monoclinic Hf1 N4 Sn1 Sr2 (space group P2/m, No. 10) | ML-r²SCAN | mean electron effective mass 0.35 electron masses